Estimates from a network trained on simulations (not first-principles results):

We ran ML-r²SCAN+rVV10 with HSE06 band edges on FeSi (100) on a cubic ZrO₂ (110) substrate and found that its ΔEv (FeSi relative to ZrO₂) is 2.7 eV.

When Gd₃BiO₃ (201̄) on a NaMgAs (101) substrate is calculated with ML-r²SCAN+rVV10 with HSE06 band edges (remark: 4f levels left out), the ΔEv (Gd₃BiO₃ relative to NaMgAs) is 1.7 eV.

When Fm-3m Xe(100) on P63mc ZnO(10-10) is calculated with ML-r²SCAN+rVV10 with HSE06 band edges, the ΔEv (Xe relative to ZnO) is -1.5 eV.

When CuAlSe₂ (110) on a NaCl (110) substrate is calculated with ML-r²SCAN+rVV10 with HSE06 band edges, the ΔEv (CuAlSe₂ relative to NaCl) is 3.7 eV.